| Crystal | Space group | Method | m$_h$ [mₑ] |
|---|---|---|---|
| ScAgCs$_2$Sb$_2$ | Ibam | ML-r2SCAN+rVV10 | 0.61 |
| Ce(GeO3)2 | I-42d | ML-DFT-r2SCAN | 3.5 |
| C6H8N10S2Zn | P2 | ML-r2SCAN+rVV10 | 9.8 |
| CdOHF | P$\bar{1}$ | ML-DFT-r2SCAN | 2.82 |